Predictions of a model fitted to DFT for real and hypothetical materials (not first-principles results):

Calculations on Li₂EuSiS₄ (I222, #23) with ML-r2SCAN yield an average electron effective mass of 0.65 m_0.
Calculations on Ge₂₁H₂₁ClSn (R3, #146) with ML-r2SCAN+rVV10 yield an average electron effective mass of 0.50 m_0.
With ML-r2SCAN+rVV10, we obtain for SnTiSe₃ (P-1, #2) an average electron effective mass of 1.38 m_0.
Calculations on Cr₂AgYO₈ (I-4m2, #119) with ML-r2SCAN+U yield an average electron effective mass of 1.46 m_0.